Machine-learning estimates, not calculations

ceria (CeO2) [Fm-3m], Sc on Ce's site next to interstitial Cr
functional: ML-DFT-HSE06
binding energy (positive if bound) for neutral defects: 3.21 eV